According to ML-r²SCAN, a film of La3Sr on a-ZrO2 (remark: a learned potential made the glass; this method failed a lab check) has an effective work function of 3.55 eV.
According to ML-r²SCAN, a film of Cr3Sn on a-SiO2 (remark: a learned potential made the glass; this method failed a lab check) has an effective work function of 4.32 eV.
At the ML-r²SCAN level, MgY on amorphous ZrO2 (remark: a learned potential made the glass; this method failed a lab check) shows an effective work function of 3.54 eV.
At the ML-r²SCAN level, a film of largely disordered HfNi on a-Al2O3 (remark: a learned potential made the glass; this method failed a lab check) shows an effective work function of 3.65 eV.
According to ML-r²SCAN, Mg3Ti on amorphous HfO2 (remark: a learned potential made the glass; this method failed a lab check) has an effective work function of 3.30 eV.
At the ML-r²SCAN level, a film of crystalline AuRu on a-ZrO2, with 7 O/nm² at the interface (remark: a learned potential made the glass; this method failed a lab check) shows an effective work function of 5.87 eV.
At the ML-r²SCAN level, a film of largely disordered RuSr on a-HfO2 (remark: a learned potential made the glass; this method failed a lab check) shows an effective work function of 3.38 eV.
At the ML-r²SCAN level, a film of crystalline Zr3MoN4 on a-HfO2 (remark: a learned potential made the glass; this method failed a lab check) shows an effective work function of 3.48 eV.
At the ML-r²SCAN level, a film of Ag3Ru on a-Al2O3, with 2 O/nm² at the interface (remark: a learned potential made the glass; this method failed a lab check) shows an effective work function of 4.96 eV.
At the ML-r²SCAN level, a film of crystalline Cu3Pd on a-HfO2, with 7 O/nm² at the interface (remark: a learned potential made the glass; this method failed a lab check) shows an effective work function of 6.15 eV.
At the ML-r²SCAN level, crystalline W3MoN4 on amorphous HfO2 (remark: a learned potential made the glass; this method failed a lab check) shows an effective work function of 4.78 eV.
According to ML-r²SCAN, a film of largely disordered PbTl on a-HfSiO4 (remark: a learned potential made the glass; this method failed a lab check) has an effective work function of 4.12 eV.
At the ML-r²SCAN level, Ir3Ru on amorphous HfO2 with 4.5 O/nm² between them (remark: a learned potential made the glass; this method failed a lab check) shows an effective work function of 5.39 eV.
According to ML-r²SCAN, a film of largely disordered Pb3Ru on a-HfSiO4, with 4.5 O/nm² at the interface (remark: a learned potential made the glass; this method failed a lab check) has an effective work function of 4.78 eV.
At the ML-r²SCAN level, CaSc on amorphous HfO2 (remark: a learned potential made the glass; this method failed a lab check) shows an effective work function of 3.24 eV.
At the ML-r²SCAN level, a film of largely disordered Al3Hf on a-Al2O3 (remark: a learned potential made the glass; this method failed a lab check) shows an effective work function of 3.63 eV.
At the ML-r²SCAN level, largely disordered Ni3Hf on amorphous SiO2 (remark: a learned potential made the glass; this method failed a lab check) shows an effective work function of 3.89 eV.
According to ML-r²SCAN, a film of crystalline Mo3WN4 on a-HfO2, with 7 O/nm² at the interface (remark: a learned potential made the glass; this method failed a lab check) has an effective work function of 5.35 eV.
According to ML-r²SCAN, a film of crystalline SbTiN2 on a-HfSiO4 (remark: a learned potential made the glass; this method failed a lab check) has an effective work function of 4.30 eV.
At the ML-r²SCAN level, a film of Ni3Cd on a-HfO2 (remark: a learned potential made the glass; this method failed a lab check) shows an effective work function of 3.99 eV.
According to ML-r²SCAN, a film of Ru3Pb on a-SiO2 (remark: a learned potential made the glass; this method failed a lab check) has an effective work function of 4.16 eV.
According to ML-r²SCAN, a film of largely disordered BeZn on a-Al2O3, with 7 O/nm² at the interface (remark: a learned potential made the glass; this method failed a lab check) has an effective work function of 3.99 eV.
According to ML-r²SCAN, a film of Ru3Lu on a-SiO2 (remark: a learned potential made the glass; this method failed a lab check) has an effective work function of 3.73 eV.
At the ML-r²SCAN level, a film of Al3Pd on a-ZrO2, with 7 O/nm² at the interface (remark: a learned potential made the glass; this method failed a lab check) shows an effective work function of 3.56 eV.